Compound	Symmetry	Case	Theory	Remark	Result
Sr2Au6Zn3	R-3c	(01-15) surface	ML-r²SCAN	-	E_surf 0.8 J m-2
ZnSiAsP	I212121	Ni on the Zn site	ML-r2SCAN with HSE06 band edges	further charges may be stable	(1+/0) charge transition level above the VBM 0.2 eV
Sc4AuC2P	P2/m	interchange of one Au atom and one C atom, charge: 0	ML-r²SCAN	-	close anti-site pair energy 1.6 eV
Ta2RhB10	Pbam	-	ML-r²SCAN	-	ω_p 3.5 eV
ZrFe3C4	Pm-3m	-	ML-r²SCAN	-	resistivity ρ at 300 K 43 μΩ·cm
ZnTeO4·H2O	C2/c	(111) facet, from the bulk band edges	ML-HSE06	-	ionization potential 8.6 eV
monolayer ZrS2 on In(101)	-	-	ML-r2SCAN+rVV10 with HSE06 band edges	this method failed a lab check	Φ_Bn 0.3 eV
P63/mmc La(0001) on Ia-3 Lu2O3(110)	-	-	ML-r2SCAN+rVV10	this method failed a lab check	separation work 1.5 J m-2